# Approximate values from a learned model

* cubic cobalt monosilicide (110) on a hexagonal aluminum nitride (10-10) substrate: ML-r2SCAN+rVV10 with HSE06 band edges (remark: this method failed a lab check) electron barrier 2.67 eV
* beta-W, dilute solid solution of aluminum: ML-r2SCAN heat of solution from its element 0.01 eV